Learned estimates of DFT results for possibly hypothetical materials.

compound; symmetry; theory; E_form [eV per atom]
Cu₅Si₃; I4/mmm; ML-DFT-r2SCAN; 0.10